Estimates, from a fitted model

Each compound, then its ML-estimated atomic volume [Å³]
WH2Br2O3 17.08
K$_3$LiZnN$_2$ 21.4
AgSiTaO$_5$ 12.48
ReAgCO$_5$ (P6$_3$/mmc) 12.95
H$_{12}$Si$_3$GaP 13.16
Ca$_2$Cu$_3$(ClO$_2$)$_2$ 15.77
NaP(TiO3)2 11.98
CeGeBS$_5$ 21.0
CsDyHgSe$_3$ 30.7
YbMnC$_2$ 11.60
NiPS$_{2.9}$Te$_{0.1}$ 18.98
Sc$_2$P$_3$H$_7$C$_5$NO$_{12}$ 11.44
Bi$_3$H$_9$N$_4$O$_2$F$_2$ 10.74
Li$_4$NiW$_3$O$_{12}$ 10.14
BMoF$_7$ 13.57
NdLuTl6S6 27.0